ML-r2SCAN predicts that Ag2LaGaSe4 (space group I-42m) has an ε(0) of 16.
ML-r2SCAN predicts that the (210) surface of NiGaCr4S8 (space group F-43m) has an ionization potential (IP) of 5.3 eV.
ML-r2SCAN+rVV10 with HSE06 band edges gives the Gd₃Ga₅O₁₂ (110)/La₂Zr₂O₇ (110) interface (remark: 4f levels left out) a valence band step from La₂Zr₂O₇ to Gd₃Ga₅O₁₂ of -0.2 eV.
ML-r2SCAN+rVV10 with HSE06 band edges predicts that a TiRu (100)/CaO (100) stack (remark: this method failed a lab check) has an n-type Schottky barrier height of 1.3 eV.
ML-r2SCAN with HSE06 band edges predicts that a Zn dopant on a Ge site in Ge₇Si₉ (space group #6) (under the most favorable growth conditions for the defect) (remark: further charges may be stable) has a midgap formation energy of 1.1 eV.
ML-r2SCAN+rVV10 with HSE06 band edges predicts that a hexagonal YSi₂ (11-20)/GdScO₃ (001) stack (remark: this method failed a lab check; 4f levels left out) has an n-type Schottky barrier height of 2.7 eV.
ML-r2SCAN+rVV10 with HSE06 band edges predicts that a Sc₅Ge₃ (0001)/hexagonal BN (0001) stack (remark: this method failed a lab check) has an n-type Schottky barrier height of 1.0 eV.
ML-r2SCAN+rVV10 predicts that MgSi₂TeSe₃ (space group #88) has an effective mass of a hole (m*h) of 2.6 m₀.
ML-r2SCAN gives amorphous silicon scandium oxynitride (Sc/(Si+Sc) = 0.08, N/(N+O) = 0.16) (remark: a learned potential made the glass) a per-atom formation energy of -2.6 eV/atom.
ML-r2SCAN+rVV10 gives amorphous Si51Al18Zr17Ge14 oxide (remark: a learned potential made the glass) an elastic modulus of 73 GPa.
ML-r2SCAN predicts that SrNi2Ge (space group R-3m) has an incompressibility of 80 GPa.
ML-r2SCAN+rVV10 gives Pb (111)/B-terminated Ta₂B (001) (remark: this method failed a lab check) a reversible work per unit area to separate the interface into two free surfaces of 1.7 J/m2.
ML-r2SCAN predicts that Ni₆Ag₂Pd₁₃Se₄S (space group #156) has a heat of formation of -0.2 eV/atom.
ML-r2SCAN+rVV10 gives amorphous Mo61Sr22La17 oxide (remark: a learned potential made the glass) an energy of formation ΔEf of -2.8 eV/atom.
ML-r2SCAN+rVV10 with HSE06 band edges predicts that Sn (100)/LaAlO₃ (10−10) has an n-type Schottky barrier height of 1.6 eV.
ML-r2SCAN with HSE06 band edges predicts that a missing Co atom in ZnCo₂Sn₃Ge₃Se₁₀ (space group #4) (under the most favorable growth conditions for the defect) (remark: further charges may be stable) has a midgap formation energy of 1.0 eV.
ML-r2SCAN with hybrid band edges predicts that an a-B₂Hf₂O₇/GaAs stack (remark: a learned potential made the glass; this method failed a lab check) has a conduction band step from GaAs to B₂Hf₂O₇ of 2.7 eV.
ML-r2SCAN+rVV10 gives Cs₄Te₃SBr₁₂ (space group #148) an effective mass of a hole (m*h) of 1.8 m₀.
ML-r2SCAN predicts that Be12GeB6 (space group P1) has a heat of formation of 0.0 eV/atom.
ML-r2SCAN+rVV10 gives Cs₃TaAs₄PCl₂₅ (space group #2) a predicted band gap of 2.3 eV.
ML-r2SCAN+rVV10 predicts that S₆AgTe₈ (space group #148) has a shear modulus of 8 GPa.
ML-r2SCAN predicts that GdIrO₃ (space group #139) has a predicted band gap of 0.1 eV.
ML-r2SCAN gives Cs₂CaH₂F₂ (space group #139) a predicted band gap of 3.9 eV.
ML-r2SCAN predicts that the (10-1) surface plane of Os₃Ti₃B₂ (space group #4) has an electron work function of 4.1 eV.